Surrogate-model predictions

crystal & method & remark & work of separation [J/m²] \\
\hline
Cmcm YGe3(021) on Cmcm Sr2Ta2O7(010) & ML-estimated r2SCAN+rVV10 & this method failed a lab check: work of separation & 0.53 \\
MAX-phase Ti2GaN (0001) on a tetragonal HfH2 (101) substrate & ML-estimated r2SCAN+rVV10 & - & 3.49 \\
Al (111)/W5Si3-type Mo5Si3 (101) & ML-estimated r2SCAN+rVV10 & this method has passed no lab check, and failed one on pairs that react & 3.33 \\
monoclinic XeF3 (10-1) on a tetragonal BaSe3 (100) substrate & ML-estimated r2SCAN+rVV10 & - & 1.49 \\
tetragonal Ir3Si (001) on a tetragonal AlGaAs2 (001) [zincblende (100)] substrate & ML-estimated r2SCAN+rVV10 & this method failed a lab check: work of separation & 2.46 \\
Fm-3m LiI(100) on P63mc AlN(10-10) & ML-estimated r2SCAN+rVV10 & - & 0.76 \\
Fm-3m LaMg3(100) on Fd-3m NdPt2(110) & ML-estimated r2SCAN+rVV10 & - & 2.99 \\
monoclinic Ni3Sn4 (20-1) on an orthorhombic GeSe (100) substrate & ML-estimated r2SCAN+rVV10 & this method failed a lab check: work of separation & 0.93 \\